Estimated by a model fitted to DFT

Cr(110) on Al-ended Ta2AlC(0001) (211 MAX structure) | estimated r²SCAN+rVV10 (remark: this method has passed no lab check, and failed one on pairs that react) | work of separation 3.74 J/m²
film of bcc Cs(110) on orthorhombic LaYO3(001) | estimated r²SCAN+rVV10 (remark: this method failed a lab check: work of separation) | work of separation 0.3 J/m²
film of pyrochlore Bi2Ir2O7(110) on γ-Sr2GeSe4(010) | estimated r²SCAN+rVV10 (remark: this method failed a lab check: work of separation) | work of separation 1.16 J/m²
Fm-3m K2PdCl6(111) on I4/m Ba2CaWO6(101) | estimated r²SCAN+rVV10 | work of separation 0.82 J/m²
film of orthorhombic RuP2(010) on SiO2(101) (P41212) | estimated r²SCAN+rVV10 | work of separation 1.69 J/m²
P-6m2 MoC(10-10) on Fm-3m Rh2P(111) | estimated r²SCAN+rVV10 | work of separation 3.91 J/m²
Cmcm LaRh(010) on I4/mcm KInTe2(211) | estimated r²SCAN+rVV10 (remark: this method failed a lab check: work of separation) | work of separation 1.03 J/m²
film of TaN(10-10) (P-6m2) on rhombohedral KLaTe2(01-12) | estimated r²SCAN+rVV10 (remark: this method failed a lab check: work of separation) | work of separation 0.4 J/m²
film of tetragonal InBi(001) on hexagonal Nb2GaC(0001) | estimated r²SCAN+rVV10 | work of separation 2.42 J/m²
film of tetragonal V8N(110) on zinc-blende AlSb(100) | estimated r²SCAN+rVV10 (remark: this method failed a lab check: work of separation) | work of separation 2.98 J/m²
film of hexagonal MoTe2(0001) on chalcopyrite AgInTe2(110) | estimated r²SCAN+rVV10 | work of separation 0.23 J/m²
film of rutile RuO2(101) on tetragonal CdGeAs2(110) | estimated r²SCAN+rVV10 (remark: this method failed a lab check: work of separation) | work of separation 1.12 J/m²